## Sr₃CaSnPd₃F₁₆ (space group P2₁/c)
ML-DFT-r2SCAN results
mh: 19.8 m_0

## Al2Se3 (space group Cc), As on Se's site
ML-DFT-HSE06 results
remark: further charges may be stable
(−/0) charge transition level above the VBM: 0.84 eV

## YPO₄ (space group I4₁/amd), Y–P antisite pair, charge: 0
ML-DFT-r2SCAN results
formation energy of a close antisite pair: 7.68 eV

## Sr₇MgAl₁₆Te₁₆Se₁₆ (space group P2)
ML-HSEsol results
formation enthalpy: -1.14 eV/atom

## tetragonal MoO₂ (100)/tetragonal AlGaAs₂ (112) [zincblende (110)]
ML-r2SCAN+rVV10 with HSE06 band edges results
remark: this method failed a lab check
electron Schottky barrier: 1.32 eV

## a-Ge₀.₂Sb₀.₁₃S₀.₆₇
ML-r2SCAN+D3 results
remark: a learned potential made the glass
predicted band gap excluding tail states: 2.27 eV

## TaO2 (space group P42/mnm), (101) surface
ML-DFT-r2SCAN results
vacuum work function: 3.44 eV

## 2L-PaTi₂S₃
ML-r2SCAN+rVV10 results
remark: this method failed a lab check
separation energy per unit area: 0.430 J/m2

## LiZn₂InSe₄ (space group I-42m), substitutional aluminum on the zinc site
ML-r2SCAN with HSE06 band edges results
remark: further charges may be stable
(−/0) charge transition level above the VBM: 2.53 eV

## Fm-3m Cu(110) on I4mm Pb2ZrTiO6(110) [perovskite (100)]
ML-r2SCAN+rVV10 with HSE06 band edges results
remark: this method failed a lab check
electron Schottky barrier: 0.79 eV

## Sc10Ge3Bi3 (space group P3m1), (11-20) surface
ML-DFT-r2SCAN results
surface energy: 1.08 J/m2

## Ir₃PtBi₈ (01-12) surface (space group R-3)
ML-RPBE results
DFT-RPBE adsorption energy E_ads of H: -0.20 eV

## Sc₄Ga₈S₃ (space group P-6)
ML-DFT-r2SCAN results
direction-averaged coefficient of linear thermal expansion (CLTE) at 300 K: 15.0 ppm/°C

## SrSe₂As (space group Cc)
ML-r2SCAN+rVV10 results
electron effective mass m*: 0.53 m_0

## Ga₀.₁₈₇₅Al₀.₈₁₂₅P/Al₀.₃₇₅Ga₀.₆₂₅As₀.₃₇₅P₀.₆₂₅ heterostructure, (110) orientation, at the in-plane lattice constant of Si₀.₇₅Ge₀.₂₅
ML-HSE06 with spin–orbit coupling results
remark: this method failed a lab check
ΔEc (Al₀.₃₇₅Ga₀.₆₂₅As₀.₃₇₅P₀.₆₂₅ relative to Al₀.₈₁₂₅Ga₀.₁₈₇₅P): 0.27 eV

## Cu, Hf at infinite dilution
ML-DFT-r2SCAN results
solution energy relative to the elemental solute: 0.60 eV

## trigonal Si₃N₄ (10-10)/tetragonal WO₃ (001)
ML-r2SCAN+rVV10 with HSE06 band edges results
ΔEv (Si₃N₄ relative to WO₃): 1.30 eV

## ScNi₂Ga/AlN (000-1) Schottky contact
ML-r2SCAN with HSE06 band edges results
remark: this method failed a lab check
electron Schottky barrier: 1.60 eV

## RbKMnF₆ (space group Cmce)
ML-r2SCAN+U results
mh: 16.5 m_0

## Sr₂CoF₆ (space group P4₂/mnm)
ML-r2SCAN+U results
remark: without LO-TO splitting
highest-frequency Γ mode without LO–TO splitting: 463 1/cm

## YNiZn₄ (space group Pmma)
ML-DFT-r2SCAN results
B0: 97 GPa

## Ag2ZrSi (space group Fm-3m), Si and Zr on each other's sites, charge: 0
ML-DFT-r2SCAN results
formation energy of a close antisite pair: 1.57 eV

## CaHfN₂ (space group P4/nmm), substitutional niobium on the hafnium site
ML-DFT-HSE06 results
remark: further charges may be stable
(0/+) charge transition level above the VBM: 2.13 eV

## KZn9Cu3B6S20 (space group Pmn21), (010) surface
ML-DFT-r2SCAN results
surface energy: 0.39 J/m2